ML-HSE06 gives a (103) slab of orthorhombic CsLiO (Pnma, No. 62) (from the bulk band edges) an ionization energy of 3.35 eV.
ML-r²SCAN+rVV10 predicts that the (010) surface of Bi12Te26Ru3Pb3 (P-1) has an ionization energy of 4.66 eV.
ML-r²SCAN+rVV10 predicts that bilayer CsHg5I11 (remark: this method failed a lab check) has a work of adhesion of 0.263 J/m2.
an ML model of a dielectric-dependent hybrid + SOC gives the interface of β-Al0.25In0.5Ga1.25O3 with β-(Al0.375Ga0.625)2O3 on β-Ga2O3(010) (remark: this method failed a lab check) a valence-band offset (β-Al0.25In0.5Ga1.25O3 minus β-Al0.75Ga1.25O3) of 0.12 eV.